Rough figures, taken from calculations and perturbed at random

When a defect pair of an iron-for-gallium substitution and a germanium-for-gallium substitution (Fe$_{\mathrm{Ga}}$–Ge$_{\mathrm{Ga}}$) in beta-Ga$_{2}$O$_{3}$ is calculated with approximate hybrid DFT (HSE06), the complex binding energy (neutral defects, energy released on pairing) is 0.71 eV.
When B on C's site next to N on C's site in C [Fd-3m] is calculated with approximate hybrid DFT (HSE06), the complex binding energy (neutral defects, energy released on pairing) is 5.46 eV.
When a defect pair of a boron-for-gallium substitution and an oxygen-for-arsenic substitution (B$_{\mathrm{Ga}}$–O$_{\mathrm{As}}$) in cubic GaAs is calculated with approximate hybrid DFT (HSE06) (remark: B_Ga–O_As(-3) has rearranged away from the named sites; the host may rearrange around O_As(-1)), the complex binding energy (n-type limit, E$_{F}$ = E$_{c}$, energy released on pairing) is 1.08 eV.
When B on C's site next to Mg on Si's site in 4H-SiC [P63mc] is calculated with approximate hybrid DFT (HSE06) (remark: B_C–Mg_Si can rearrange into a lower defect), the complex binding energy ((B$_{\mathrm{C}}$-Mg$_{\mathrm{Si}}$) (q = -3) from B$_{\mathrm{C}}$ (q = -1) + Mg$_{\mathrm{Si}}$ (q = -2), energy released on pairing) is -1.8 eV.